# Surrogate-model predictions for known or invented materials (not first-principles results)

With an ML model of a dielectric-dependent hybrid with spin–orbit coupling, we obtain for β-Al1.5Ga0.5O3/β-Al0.5In0.5GaO3 on β-Ga2O3(001) (remark: this method failed a lab check) a CBO (β-Al₀.₅In₀.₅GaO₃ − β-Al₁.₅Ga₀.₅O₃) of -1.29 eV.

With ML-r²SCAN, we obtain for the (100) surface of Rb4Re2O9 (P1) (from the bulk band edges) an IP of 5.17 eV.

With ML-r²SCAN, we obtain for YRh₃Cu₂ (P6/mmm) an intraband plasma frequency of 4.01 eV.

Calculations on the point defect Mn_Cu in LaCuSe₂ (P2₁/c) with ML-HSE06 (remark: further charges may be stable) yield a charge-state transition level (0/+) referenced to the VBM of 1.58 eV.